Machine-learning estimates, not calculations

Within estimated HSE06, Lu substituting for Si next to a single C interstitial in α-quartz SiO2 is found to have a neutral complex dissociation energy of 3.59 eV.
Within ML-HSE06, a single Na atom replacing Ti immediately neighbouring S occupying one O site in rutile (TiO2) is found to have a binding energy for all-neutral constituents of 2.97 eV.
The Au_Si-Au_Si complex in diamond cubic Si (space group Fd-3m) was studied in ML-HSE06, where its pair binding energy for a Fermi level at the conduction band's bottom equals 1.27 eV.
The C_N-Na_Si complex in Si2N2O (space group Cmc21) was studied in ML-estimated HSE06 (remark: shallow levels aren't counted), where its thermodynamic +2/+1 level above the valence band equals 0.85 eV.
Sn at an Al site beside a Mn atom occupying an Al site in wurtzite AlN (space group P63mc) was studied in ML-estimated HSE06, where its equilibrium binding energy at the valence band's top equals -1.05 eV.
Within estimated HSE06, the +3 state of the Lu interstitial in Al2O3 (θ-phase) is found to have a migration energy of 1.52 eV.
Cl migration by the interstitial mechanism in GaN (space group P63mc) (wurtzite, charge +3) was studied in ML-estimated HSE06, where its rate-limiting migration barrier equals 1.52 eV.
C at an interstitial site directly beside a single H interstitial in zinc-blende GaP (space group F-43m) was studied in estimated HSE06 (remark: shallow levels aren't counted), where its 0/-1 ionization level above the VBM equals 1.2 eV.
Within ML-HSE06, the Cu_Ga-Mg_Ga complex in zinc-blende GaAs is found to have a binding energy associated with Cu_Ga(-1) + Mg_Ga(-1) → Cu_Ga–Mg_Ga(-2) of -0.18 eV.
Within ML-HSE06, Ti occupying one Al site as a nearest neighbour of a single Ca atom replacing Al in rhombohedral perovskite LaAlO3 (remark: shallow levels aren't counted) is found to have a transition level above valence band (+2/+1) of 0.38 eV.
Within ML-HSE06, the Mo monovacancy as a nearest neighbour of the Al-on-Mo substitution in bulk 2H-MoS2 (remark: shallow levels aren't counted) is found to have a ε(-1/-2) measured down from the conduction band edge of 0.96 eV.
Within ML-estimated HSE06, As on O's site next to Zn on Ga's site in β-Ga2O3 is found to have a binding energy (positive if they attract) (between neutral defects) of 2.1 eV.
Within ML-HSE06, Ga at a site normally held by Sn as a nearest neighbour of the I-on-O substitution in rutile SnO2 (space group P42/mnm) is found to have a neutral-state association energy of 3.35 eV.
Within ML-estimated HSE06, an interstitial Mn atom adjacent to one Pt atom in place of a host C atom in 3C-SiC (remark: shallow levels aren't counted) is found to have an energy of the +1/0 transition above the valence band top of 1.56 eV.
Within ML-HSE06, the Lu_In substitutional defect and a vacant Ga site on neighbouring sites in InGaZnO4 (space group P2/m) (an ordered alloy) (remark: shallow levels aren't counted) is found to have a +1/0 level below the conduction band minimum of 2.32 eV.
The Ga_Ti–V_Ti complex in rock-salt TiC was studied in ML-estimated r2SCAN, where its diffusion barrier equals 5.13 eV.
Ag replacing a Zn atom next to Mg on the Zn site in cubic ZnS was studied in ML-predicted HSE06, where its pair binding energy for a Fermi level at mid-gap equals 0.06 eV.
F substituting for O paired with Na on the Y sublattice at nearest-neighbour distance in cubic Y2O3 (space group Ia-3) was studied in ML-HSE06, where its association energy for F_O(+1) + Na_Y(0) → F_O–Na_Y(+1) equals 0.54 eV.
Within estimated HSE06, a single Re atom replacing Hf and interstitial F on neighbouring sites in polar orthorhombic HfO2 is found to have an energy released by the reaction Re_Hf(-1) + F_i(-1) → Re_Hf–F_i(-2) of 0.01 eV.
Within estimated HSE06, a complex of Ba substituting for Zr and Ti replacing a Zr atom in monoclinic ZrO2 (remark: shallow levels aren't counted) is found to have a thermodynamic -2/-3 level above the valence band of 4.38 eV.
Within surrogate HSE06, a nearest-neighbor pair of zirconium in place of one germanium atom and a hafnium atom occupying a germanium site in alpha-quartz GeO2 (space group P3121) is found to have a binding energy, neutral complex from neutral partners of 0.01 eV.
The Au_C substitutional defect in the first coordination shell of substitutional Zn on the C site in diamond (C) was studied in ML-estimated HSE06, where its charge-conserving binding energy for Au_C(+1) + Zn_C(0) → Au_C–Zn_C(+1) equals 5.54 eV.
C atom at an interstitial site [-2] in ZrSiO4 (space group I41/amd) (zircon-type) was studied in ML-estimated r2SCAN, where its migration barrier equals 1.28 eV.
The C_Te substitutional defect with In occupying one Zn site as its nearest neighbour in sphalerite ZnTe was studied in ML-predicted HSE06, where its complex binding energy for total charge +1 equals 0.36 eV.
Al at an In site paired with Zr in place of one In atom in CuAu-type InGaAs2 (an ordered alloy) was studied in estimated HSE06, where its binding energy (positive if they attract) (Al_In(0) + Zr_In(+1) → Al_In–Zr_In(+1)) equals -0.06 eV.
A single N atom replacing B and Ni at an interstitial site on neighbouring sites in h-BN (space group P63/mmc) was studied in ML-HSE06, where its association energy for N_B(0) + Ni_i(+1) → N_B–Ni_i(+1) equals 1.53 eV.
Within surrogate HSE06, tin replacing an indium atom beside a gallium atom occupying an oxygen site in bixbyite In2O3 (space group Ia-3) (remark: shallow levels aren't counted) is found to have a ε(+1/0) referenced to the valence band edge of 1.81 eV.
Within surrogate HSE06, a nearest-neighbor pair of a Ni atom at an interstitial site and a F interstitial in diamond-cubic Ge (space group Fd-3m) is found to have a complex binding energy for total charge +1 of 0.21 eV.
Within surrogate HSE06, N(i), q = -1 in zinc-blende CdTe is found to have an energy barrier for diffusion (excluding formation) of 1.1 eV.
Within surrogate HSE06, Hf in place of one In atom next to a Se atom occupying a P site in zinc-blende InP (space group F-43m) is found to have a reaction energy gain for Hf_In(+1) + Se_P(+1) + 2 e⁻ → Hf_In–Se_P(0) of -0.42 eV.
The Ta interstitial with charge +5 in Y3Al5O12 (space group Ia-3d) (garnet) was studied in ML-estimated r2SCAN, where its migration barrier equals 1.81 eV.
The P-on-Si substitution and Zr on the Si sublattice side by side in β-Si3N4 was studied in surrogate HSE06, where its binding energy of the complex formed via P_Si(+1) + Zr_Si(0) → P_Si–Zr_Si(+1) equals 0.28 eV.